# A fitted model's guesses for real and hypothetical materials

## Hf₂Sn₂O (space group #147)
ML-DFT (r2SCAN) results
estimated band gap: 0.00 eV

## Zn15Co16TiTe32 (space group P-4)
ML-DFT (r2SCAN) results
estimated band gap: 0.44 eV

## PaV₂O₈ (space group #8)
ML-DFT (r2SCAN) results
estimated band gap: 1.64 eV

## Tm2As4O9 (space group P-1)
ML-DFT (r2SCAN) results
remark: 4f levels left out
estimated band gap: 3.71 eV

## MgV₂O₆ (space group #21)
ML-DFT (r2SCAN) results
estimated band gap: 3.05 eV

## Pd₆PtZn₂ (space group #136)
ML-DFT (r2SCAN) results
estimated band gap: 0.00 eV

## Y₅Si₇Ag₄Se₇ (space group #87)
ML-DFT (r2SCAN) results
estimated band gap: 0.00 eV

## Ba₂ZnAl₅ (space group #63)
ML-DFT (r2SCAN) results
estimated band gap: 0.00 eV

## Rb₃In₃Re₁₃F₄₃ (space group #146)
ML-DFT (r2SCAN) results
estimated band gap: 2.04 eV

## Zr5Ni35Sn7Ge7Sb3 (space group Pca21)
ML-DFT (r2SCAN) results
estimated band gap: 0.00 eV

## Mn4As8Ge3P (space group I4/mmm)
ML-DFT (r2SCAN) results
estimated band gap: 0.00 eV

## C₉H₉ClN₂O₂ (space group #2)
ML-r2SCAN+rVV10 results
estimated band gap: 2.70 eV